Properties predicted by machine learning for possibly hypothetical materials (not calculations):

When P$\bar{6}$m2 TaN(10$\bar{1}$1)/C2/c Bi$_{2}$Se$_{3}$O$_{10}$(110) is calculated with ML-r2SCAN+rVV10 (remark: this method failed a lab check), the work of separation is 4.32 J m-2.